ML-r2SCAN+rVV10 gives the Y6WO12 (11-20)/hexagonal boron nitride (0001) interface, lattice match 2 (remark: this method failed a lab check) a work of separation of 0.4 J/m².
ML-r2SCAN+rVV10 predicts that amorphous S-Ag-Sb-Se (26 at.% Ag, 16 at.% Sb and 3 at.% Se, balance S) (remark: a learned potential made the glass) has a density of 4.9 g/cm³.
ML-DFT-r2SCAN predicts that Zr3Zn33Ga2Te in No. 107 has a bulk modulus of 99 GPa.
ML-r2SCAN+rVV10 predicts that the barium oxide (100)/tellurium trioxide (0001) interface (remark: this method failed a lab check) has a work of separation of 1.8 J/m².
ML-DFT-r2SCAN gives Mg3Si12B8C4 in C2221 a mean electron mass of 0.4 electron masses.
ML-r2SCAN+D3 predicts that amorphous As42Si18Te30Se10 (remark: a learned potential made the glass) has a formation energy of 0.0 eV/atom.
ML-DFT-r2SCAN predicts that Ba4Sr4NpAl4N11 in No. 36 has a mean lattice thermal conductivity with one isotope of each element at 300 K by the Boltzmann equation in r2SCAN of 2.6 W/(m K).
ML-DFT-HSE06 predicts that As vacancy in HgGaAlGeAs4 in I-4 (remark: further charges may be stable) has a transition level above valence band (+1/0) of 0.4 eV.
ML-r2SCAN+rVV10 with HSE06 band edges gives rhombohedral alumina (0001) with a Co2MnSi (110) overlayer (remark: this method failed a lab check) an electron barrier of 4.7 eV.
ML-DFT-r2SCAN predicts that Ag20Bi3SbO16 in No. 44 has an estimated band gap of 0.6 eV.
ML-r2SCAN+rVV10 gives Na3Sr3InAs4 in P-4n2 a mean electron mass of 0.17 electron masses.
ML-DFT-HSE06 gives Hf substituting for C (Hf(C)) in Ba3CF10 in No. 63 (remark: further charges may be stable) a transition level above valence band (+1/0) of 2.3 eV.
ML-DFT-r2SCAN predicts that Ir2Co3Al in No. 166 has an energy of formation of -0.2 eV per atom.
ML-DFT-PBEsol predicts that Sr6Y3Al3Ge2Pd13 in No. 49 has a resistivity at 300 K of 36 μΩ cm.
ML-DFT-r2SCAN predicts that a (01-12)-oriented surface of Y3Zr6V2Ge3C4 in No. 166 has an adsorption energy of H by r2SCAN of -1.2 eV.
ML-r2SCAN+rVV10 predicts that BaS3 in No. 7 (T = 300 K) has an isotopically pure lattice thermal conductivity of 0.8 W/(m K).
ML-r2SCAN+rVV10 predicts that bilayer PbO (remark: this method failed a lab check) has a work of separation of 0.35 J/m².
ML-DFT-r2SCAN predicts that a solid solution of yttrium in gold at a temperature of 600 K has a free energy of segregation to grain boundaries of -0.4 eV.
ML-DFT-r2SCAN predicts that amorphous HfSiON (34.6 at.% Hf, 5.2 at.% Si, 21.7 at.% O and 38.6 at.% N) (remark: a learned potential made the glass) has a static dielectric constant of 23.
ML-DFT-HSE06 predicts that NiHf5Te3 in No. 62 has an estimated band gap of 0.0 eV.
ML-r2SCAN+U gives NaCaUCl6 in No. 163 an estimated band gap of 2.5 eV.
ML-DFT-HSE06 predicts that AgMgCl3 in No. 167 has an estimated band gap of 4.5 eV.
ML-DFT-r2SCAN predicts that a neutral O monovacancy (V(O)) in YBi2TaO7 in No. 74 (O-rich chemical potentials) has a defect formation energy of 3.6 eV.
ML-DFT-HSE06 predicts that BaZn(SO4)2 in No. 12 has an estimated band gap of 7.0 eV.